Learned estimates of DFT results for known or invented materials:

We ran ML-r2SCAN meta-GGA on amorphous Si₀.₆₆Al₀.₂₉Mg₀.₀₅O₁.₈₀₅ (remark: a learned potential made the glass) and found that its estimated electronic gap counting tail states is 4.71 eV.
When the (001) surface of BaSbTe3 (space group P21/m) is calculated with ML-r2SCAN meta-GGA, the workfunction is 4.70 eV.
We ran ML-r2SCAN with HSE06 band edges on Be5Au on ZnO(0001) (remark: this method failed a lab check) and found that its n-type SBH is -0.95 eV.
When crystalline MoNb on top of a-HfSiO₄, with 2 interfacial O atoms per nm² is calculated with ML-r2SCAN meta-GGA (remark: a learned potential made the glass), the work of adhesion W_ad for rigid separation is 1.70 J/m^2.